Estimated by a model fitted to DFT

Q: What does ML-estimated r²SCAN+rVV10 give for R-3c Ti2O3(0001) on Pnma TlAgTe(001) (remark: this method failed a lab check: work of separation)?
A: The interfacial work of separation is 1.5 J/m^2.

Q: What does ML-estimated r²SCAN+rVV10 give for a film of Ir(111) on LaTaO₄(001) (remark: this method failed a lab check: work of separation)?
A: The interfacial work of separation is 1.1 J/m^2.

Q: What does ML-estimated r²SCAN+rVV10 give for a film of NiTe₂(0001) on CaWO₄(112) (remark: this method failed a lab check: work of separation)?
A: The interfacial work of separation is 0.3 J/m^2.

Q: What does ML-estimated r²SCAN+rVV10 give for C2/m TaSb2(001) on I-42d SiO2(101) (remark: this method failed a lab check: work of separation)?
A: The interfacial work of separation is 2.5 J/m^2.

Task: estimate the ML-estimated r²SCAN+rVV10 result for Fm-3m TiC(100) on P41212 TeO2(101) (remark: this method failed a lab check: work of separation).
Answer: interfacial work of separation 1 J/m^2

Task: estimate the ML-estimated r²SCAN+rVV10 result for a film of Li(110) on Ta₅Si₃(101).
Answer: interfacial work of separation 2.2 J/m^2

Q: What does ML-estimated r²SCAN+rVV10 give for a film of CoGe(100) on Ta₃Al₂C(110)?
A: The interfacial work of separation is 4.1 J/m^2.

Q: What does ML-estimated r²SCAN+rVV10 give for a film of NbTe₄(100) on NbSe₃(001)?
A: The interfacial work of separation is 0.3 J/m^2.

Q: What does ML-estimated r²SCAN+rVV10 give for a film of SrSn₂As₂(0001) on ZrS₂(0001) (remark: this method failed a lab check: work of separation)?
A: The interfacial work of separation is 0.4 J/m^2.

Q: What does ML-estimated r²SCAN+rVV10 give for Fm-3m Au(111) on Pnma SrIn2O4(100) (remark: this method failed a lab check: work of separation)?
A: The interfacial work of separation is 1.3 J/m^2.

Q: What does ML-estimated r²SCAN+rVV10 give for a film of V₃Si(111) on TaB(010)?
A: The interfacial work of separation is 5.8 J/m^2.

Q: What does ML-estimated r²SCAN+rVV10 give for Fd-3m YIr2(111) on Pnma PtSi(100)?
A: The interfacial work of separation is 3.7 J/m^2.

Task: estimate the ML-estimated r²SCAN+rVV10 result for Fd-3m Si(110) on Pnma GdAlO3(001).
Answer: interfacial work of separation 2.1 J/m^2

Q: What does ML-estimated r²SCAN+rVV10 give for Fm-3m HoTe(100) on P6/mmm ZrB2(0001)?
A: The interfacial work of separation is 2.2 J/m^2.

Q: What does ML-estimated r²SCAN+rVV10 give for a film of Ta₂Se(001) on LaS(100)?
A: The interfacial work of separation is 0.9 J/m^2.

Task: estimate the ML-estimated r²SCAN+rVV10 result for Fm-3m TaN(100) on Pna21 ZnCl2(100) (remark: this method failed a lab check: work of separation).
Answer: interfacial work of separation 1.1 J/m^2

Task: estimate the ML-estimated r²SCAN+rVV10 result for a film of PtIn₂(110) on Cu₂SnS₃(010) (remark: this method failed a lab check: work of separation).
Answer: interfacial work of separation 1.2 J/m^2

Q: What does ML-estimated r²SCAN+rVV10 give for the Re-terminated ReB₂(0001) (rhenium diboride type)/Ca(111) interface (remark: this method has passed no lab check, and failed one on pairs that react)?
A: The interfacial work of separation is 2.4 J/m^2.

Task: estimate the ML-estimated r²SCAN+rVV10 result for a film of hexagonal Si₃N₄(10-10) on PrBr₃(10-10).
Answer: interfacial work of separation 0.5 J/m^2

Task: estimate the ML-estimated r²SCAN+rVV10 result for a film of GaAsO₄(01-12) on Sr₄As₂O(001).
Answer: interfacial work of separation 1.1 J/m^2

Q: What does ML-estimated r²SCAN+rVV10 give for a film of Ba₂ZnAs₂(010) on BaZrN₂(001)?
A: The interfacial work of separation is 0.5 J/m^2.

Task: estimate the ML-estimated r²SCAN+rVV10 result for I4mm BaSrTi2O6(110) [perovskite (100)] on Pa-3 PtP2(100).
Answer: interfacial work of separation 1.5 J/m^2

Q: What does ML-estimated r²SCAN+rVV10 give for a film of In(101) on VB(010)?
A: The interfacial work of separation is 3.1 J/m^2.

Q: What does ML-estimated r²SCAN+rVV10 give for a film of PdCoO₂(01-12) on MoC(10-10)?
A: The interfacial work of separation is 2.8 J/m^2.